Machine-learning estimates, not calculations

hexagonal CuS (0001)/hexagonal Nb<sub>5</sub>N<sub>6</sub> (0001) interface / ML-predicted r²SCAN+rVV10 / work of separation per unit area 2.7 J/m²
fcc Rh (100)/cubic LiBr (100) interface / ML-predicted r²SCAN+rVV10 (remark: this method failed a lab check: work of separation) / work of separation per unit area 0.8 J/m²
cubic YPt<sub>3</sub> (111)/cubic LaMg (111) interface / ML-predicted r²SCAN+rVV10 / work of separation per unit area 3.4 J/m²
rhombohedral Sb<sub>2</sub>Te<sub>3</sub> (0001)/cubic MgAl<sub>2</sub>O<sub>4</sub> (111) interface / ML-predicted r²SCAN+rVV10 / work of separation per unit area 0.9 J/m²
cubic LaSn<sub>3</sub> (110)/cubic V<sub>3</sub>Sb (100) interface / ML-predicted r²SCAN+rVV10 / work of separation per unit area 2.4 J/m²
I-42d CuBS2(101) on R-3c Ga2O3(01-12) / ML-predicted r²SCAN+rVV10 / work of separation per unit area 0.9 J/m²
body-centered tetragonal In (101)/fergusonite GdNbO<sub>4</sub> (010) interface / ML-predicted r²SCAN+rVV10 (remark: this method failed a lab check: work of separation) / work of separation per unit area 0.4 J/m²
antiperovskite Sr<sub>3</sub>BiN (110)/tetragonal CuAlS<sub>2</sub> (110) interface / ML-predicted r²SCAN+rVV10 / work of separation per unit area 1.1 J/m²
orthorhombic AlGaN<sub>2</sub> (100) [wurtzite (11-20)]/zircon-type HfSiO<sub>4</sub> (110) interface / ML-predicted r²SCAN+rVV10 / work of separation per unit area 1.4 J/m²
I41/amd Sn(100) on Fdd2 Sr3P4(110) / ML-predicted r²SCAN+rVV10 (remark: this method failed a lab check: work of separation) / work of separation per unit area 0.8 J/m²
orthorhombic FeB (210)/orthorhombic SrHfO<sub>3</sub> (010) interface / ML-predicted r²SCAN+rVV10 (remark: this method failed a lab check: work of separation) / work of separation per unit area 1.3 J/m²
Fm-3m LaH2(110) on P4/mmm MnPt(110) / ML-predicted r²SCAN+rVV10 / work of separation per unit area 2.2 J/m²
D03 LaMg<sub>3</sub> (111)/rhombohedral Sr<sub>3</sub>P<sub>2</sub>O<sub>8</sub> (0001) interface / ML-predicted r²SCAN+rVV10 (remark: this method failed a lab check: work of separation) / work of separation per unit area 1 J/m²
hexagonal WC (10-10)/antifluorite Rh<sub>2</sub>P (111) interface / ML-predicted r²SCAN+rVV10 / work of separation per unit area 3.8 J/m²
Pm-3m FeRh(110) on Imma SiB3(010) / ML-predicted r²SCAN+rVV10 (remark: this method failed a lab check: work of separation) / work of separation per unit area 3.3 J/m²
tetragonal MoSi<sub>2</sub> (110)/rhombohedral AgScO<sub>2</sub> (01-12) interface / ML-predicted r²SCAN+rVV10 (remark: this method failed a lab check: work of separation) / work of separation per unit area 1.5 J/m²